formula & space group & system & theory & surface energy σ [J/m2] \\
\hline
NaZnHg₆Bi₂Pd & I-42m, No. 121 & (110) face & ML-r2SCAN+rVV10 & 0.49 \\
CaGe (calcium germanide) & Cmcm, No. 63 & (001) face & ML-RPBE & 0.53 \\
CuSb (copper antimonide) & P6₃/mmc, No. 194 & (10-10) face & ML-r2SCAN meta-GGA & 0.51 \\
intermetallic Cu₃InCo & Pm-3m, No. 221 & (211) face & ML-r2SCAN meta-GGA & 1.42 \\
Ga₃O₄ (gallium oxide) & Fd-3m, No. 227 & (111) face & ML-DFT (PBEsol) & 0.39 \\
PbGdCoRuO₆ & Pc, No. 7 & (001) face & ML-r2SCAN meta-GGA & 1.02 \\
Ta₃MgN (tantalum magnesium nitride) & Cmcm, No. 63 & (114) face & ML-r2SCAN meta-GGA & 2.02 \\
Pt2SnGe & P21/c & (100) surface & ML-DFT (PBEsol) & 1.08 \\